Surrogate-model predictions for known or invented materials

formula & symmetry & case & theory & E$_{mig}$ [eV] \\
\hline
Mn$_{9}$Co$_{3}$Ni$_{4}$Ge$_{32}$ & Pm$\bar{3}$m, #221 & $\mathrm{Ge_{i}}$ migration, path: the easiest & ML-r2SCAN on a learned potential's paths & 0.59 \\
RbAcCr$_{2}$O$_{8}$ & P$\bar{3}$m1, #164 & migration of the oxygen vacancy, ion charge: -2, path: the easiest & ML-HSE06 on a learned potential's paths & 0.62 \\
Ca$_{2}$LaVN$_{4}$ & Pmn2$_{1}$, #31 & $\mathrm{La_{i}}$ migration, ion charge: 2, path: the easiest & ML-r2SCAN on a learned potential's paths & 0.78 \\
YAgSe2 & P-3m1 & Y migration by the vacancy mechanism, charge: 1, path: the easiest & ML-r2SCAN on a learned potential's paths & 1.32 \\